Neural-network predictions for known or invented materials.

amorphous SiO2/HfO2 stack with a layer of uranium oxide
functional: ML-r2SCAN
remark: a learned potential made the glass; this method failed a lab check; the HfO2 is largely crystalline
threshold shift: -0.257 V

AlxGa1−xSb (x = 0.5)/Cd0.875Mg0.125S0.25Se0.75 heterostructure, pseudomorphic on AlAs0.375Sb0.625(001)
functional: ML-HSE06 + spin-orbit coupling
remark: this method failed a lab check
hole barrier from the first layer into the second: 1.61 eV

Pt (111) in contact with Ti-terminated Ti2GaC (0001) (211 MAX structure)
functional: ML-r2SCAN+rVV10
remark: this method failed a lab check
work of separation: 6.15 J/m²

Zn2GeSiAs4 [No. 82], interstitial zinc (Zn_{i}) diffusion, ion charge: 2, path: the easiest
functional: ML-r2SCAN on a learned potential's paths
migration barrier: 0.44 eV

RbSr4Zr2RuF20 [No. 2]
functional: ML-r2SCAN
electron effective mass: 35 electron masses

TbCoSc6I12 [No. 148]
functional: ML-r2SCAN+rVV10
electron effective mass: 4.8 electron masses

glassy 53.8SnO2–36.3ZnO–9.9In2O3 (mol%)
functional: ML-r2SCAN+rVV10
remark: a learned potential made the glass
density: 6.44 g/cm³

crystalline V3ZrN4/a-Al2O3 interface, with 7 interfacial O atoms per nm²
functional: ML-r2SCAN
remark: a learned potential made the glass; this method failed a lab check
effective work function: 5.50 eV

Ti3O3N2 [No. 8], iridium on the titanium site (IrTi)
functional: ML-r2SCAN with HSE06 band edges
remark: further charges may be stable
transition level above valence band (+1/0): 1.60 eV

Sr2PAt [No. 166], (01-18) surface plane
functional: ML-RPBE
adsorption energy of H by RPBE: 0.40 eV

Nb (110)/BaWO4 (001) interface
functional: ML-r2SCAN+rVV10
remark: this method failed a lab check
work of separation: 1.48 J/m²

glassy 48.5ZnO–21.2In2O3–30.3SnO2 (mol%)
functional: ML-r2SCAN+rVV10
remark: a learned potential made the glass
Young's modulus: 109 GPa

SrPd3P16F48 [F-43m]
functional: ML-r2SCAN
electronic permittivity by r2SCAN: 3.00

Pd4Au2Si7 [No. 146]
functional: ML-r2SCAN
formation energy: -0.20 eV per atom

glassy In13Sb8S79
functional: ML-r2SCAN+rVV10
remark: a learned potential made the glass
density: 3.18 g/cm³

Ba24Ca7NiO32 [No. 160]
functional: ML-r2SCAN
estimated band gap: 1.66 eV

Ta3ReW2C5 [Pmm2]
functional: ML-r2SCAN
plasma frequency: 3.48 eV

K6Ce3Sc6S2I12Br20 [No. 2]
functional: ML-r2SCAN+rVV10
bulk modulus: 14.2 GPa

Ca2AsI (0001) covered by Au (111)
functional: ML-r2SCAN+rVV10 with HSE06 band edges
remark: this method failed a lab check
electron barrier: 1.40 eV

BaLaCuSe3 [No. 62], (120) surface plane
functional: ML-r2SCAN+rVV10
surface energy: 0.65 J/m²

Ni3Al7 [No. 12]
functional: ML-r2SCAN
estimated band gap: 0.00 eV

BeSeO4 [No. 82]
functional: ML-r2SCAN
electronic permittivity by r2SCAN: 2.62

monolayer MoSi2N4 on Td-MoTe2
functional: ML-r2SCAN+rVV10 with HSE06 band edges
remark: this method failed a lab check
electron barrier: 1.03 eV

ordered Mg0.5Hg0.5Te [No. 122], (110) surface plane
functional: ML-r2SCAN+rVV10
ionization energy: 5.69 eV

C20H28S4 [P-1], (010) surface, from the bulk band edges
functional: ML-HSE06
ionization energy: 5.19 eV

glassy 63.9Al2O3–36.1TeO2 (mol%)
functional: ML-r2SCAN
remark: a learned potential made the glass
static dielectric constant: 10.5

glassy 52.7In2O3–47.3GeO2 (mol%)
functional: ML-r2SCAN+rVV10
remark: a learned potential made the glass
density: 6.16 g/cm³

La3AlSn3 [C2/m], (110) surface
functional: ML-r2SCAN
adsorption energy of H by r2SCAN: -0.54 eV

NiAl (110) in contact with Pt-terminated PtCoO2 (0001) (delafossite structure)
functional: ML-r2SCAN+rVV10
remark: this method failed a lab check
work of separation: 5.45 J/m²

La3MnAlS7 [No. 173], interstitial lanthanum (La_{i}) diffusion, ion charge: 2, path: the easiest
functional: ML-HSE06 on a learned potential's paths
migration barrier: 1.29 eV

Na4TeO5 [No. 87]
functional: ML-HSE06
estimated band gap: 3.82 eV

ZnBe3Te4 [No. 156]
functional: ML-r2SCAN
electronic permittivity by r2SCAN: 7.01